Surrogate-model predictions

With estimated r2SCAN+rVV10, we obtain for P63/mmc Ti3Al(10-10) on P63/mmc Re(10-10) a work of separation of 6.1 J/m².

With estimated r2SCAN+rVV10, we obtain for the CaCu5-type ThIr5(0001)/trigonal Pr2O2Se(0001) interface (remark: this method failed a lab check: work of separation) a work of separation of 2.1 J/m².

Calculations on the MgAl2O4(001)/Rh(001) interface with estimated r2SCAN+rVV10 (remark: this method failed a lab check: a work of adhesion's change between two substrates) yield a work of separation of 1.2 J/m².

With estimated r2SCAN+rVV10, we obtain for the cubic HoTl(111)/hexagonal Ti(0001) interface a work of separation of 2.8 J/m².

Calculations on the tetragonal HfO2(100)/tetragonal BiOBr(001) interface with estimated r2SCAN+rVV10 yield a work of separation of 0.3 J/m².

With estimated r2SCAN+rVV10, we obtain for the hexagonal Ti5Si3(10-11)/cubic Fe(110) interface a work of separation of 4.2 J/m².

With estimated r2SCAN+rVV10, we obtain for the α-Ga(001)/bcc Li(111) interface a work of separation of 2.1 J/m².

With estimated r2SCAN+rVV10, we obtain for the orthorhombic PtSi(101)/D03 Fe3Al(111) interface a work of separation of 3.8 J/m².

With estimated r2SCAN+rVV10, we obtain for Pd(111) on SiC(10−10) (4H structure) (remark: this method failed its lab check) a work of separation of 3.6 J/m².

Calculations on the hexagonal LaZn5(0001)/hexagonal Ti2GaC(0001) interface with estimated r2SCAN+rVV10 yield a work of separation of 4.2 J/m².

Calculations on the D022 NbGa3(112)/cubic GaAs(110) interface with estimated r2SCAN+rVV10 (remark: this method failed a lab check: work of separation) yield a work of separation of 1.3 J/m².

With estimated r2SCAN+rVV10, we obtain for Cmcm ScSi(010) on P6/mmm TaB2(10-12) a work of separation of 2.7 J/m².

With estimated r2SCAN+rVV10, we obtain for Fm-3m Ag(110) on Fdd2 Ba3P4(110) (remark: this method failed a lab check: work of separation) a work of separation of 1.1 J/m².

With estimated r2SCAN+rVV10, we obtain for the hexagonal Tc(10-10)/cubic LaS(100) interface a work of separation of 2.1 J/m².

Calculations on the cubic ZrRh3(110)/P-AuBr(001) interface with estimated r2SCAN+rVV10 (remark: this method failed a lab check: work of separation) yield a work of separation of 1.3 J/m².

Calculations on the L12 HfIr3(111)/bcc Na(110) interface with estimated r2SCAN+rVV10 yield a work of separation of 1.6 J/m².

Calculations on the CsCl-type TlCl(110)/HfO2(010) (Pbca) interface with estimated r2SCAN+rVV10 yield a work of separation of 1 J/m².

Calculations on the cubic PbS(110)/tetragonal NdOBr(001) interface with estimated r2SCAN+rVV10 yield a work of separation of 0.3 J/m².

With estimated r2SCAN+rVV10, we obtain for the NiAs-type RhTe(10-10)/orthorhombic PtSi(011) interface a work of separation of 1.9 J/m².

Calculations on the cubic MgPd(111)/cubic HfRu(110) interface with estimated r2SCAN+rVV10 yield a work of separation of 3.3 J/m².

Calculations on the trigonal Ag2F(01-11)/rhombohedral Ni3Se2(11-20) interface with estimated r2SCAN+rVV10 yield a work of separation of 1.9 J/m².

With estimated r2SCAN+rVV10, we obtain for the β-PbF2(110)/cubic SrCl2(110) interface a work of separation of 0.5 J/m².

Calculations on the rhombohedral B13C2(0001)/cubic YB6(111) interface with estimated r2SCAN+rVV10 yield a work of separation of 3.4 J/m².

Calculations on the hexagonal Mg(10-10)/cubic LiCl(100) interface with estimated r2SCAN+rVV10 (remark: this method failed a lab check: work of separation) yield a work of separation of 0.2 J/m².